Values estimated by a neural network for materials that may not exist (not simulated directly).

Within ML-DFT-HSE06, NaSc(HPO4)2 (010) (space group #9) (from the bulk band edges) is found to have an IP of 8.79 eV.
A (010) slab of Sc2S3 (discandium trisulfide) (space group #12) (from the bulk band edges) was studied in ML-r2SCAN+rVV10, where its IP equals 5.64 eV.
Within ML-DFT-HSE06, the (010) surface of Ba2LaMoO6 (space group P21/c) (from the bulk band edges) is found to have an IP of 3.99 eV.
Within ML-r2SCAN+U, orthorhombic cadmium metatitanate (001) (space group #62) (from the bulk band edges) is found to have an IP of 6.60 eV.
The (211) surface of CaWB4 (space group Pbam) (from the bulk band edges) was studied in ML-DFT-HSE06, where its IP equals 4.20 eV.
Within ML-DFT-HSE06, CdHg2S3 (010) (space group #44) (from the bulk band edges) is found to have an IP of 6.35 eV.
Within ML-DFT-HSE06, Sr7MgSn8F48 (110) (space group #225) (from the bulk band edges) is found to have an IP of 11.10 eV.
Within ML-r2SCAN+rVV10, the (101) surface of HgZn2SbI3 (space group Pmm2) (from the bulk band edges) is found to have an IP of 5.31 eV.
BaBiHf7O16 (101) (space group #1) (from the bulk band edges) was studied in ML-DFT-HSE06, where its IP equals 4.40 eV.
NaCoTiO4 (001) (space group #84) (from the bulk band edges) was studied in ML-DFT-r2SCAN, where its IP equals 5.30 eV.
Within ML-DFT-r2SCAN, Y5Sc5S19 (100) (space group #86) (from the bulk band edges) is found to have an IP of 5.07 eV.
Li4TcIBrCl6 (10-10) (space group #148) (from the bulk band edges) was studied in ML-r2SCAN+rVV10, where its IP equals 6.75 eV.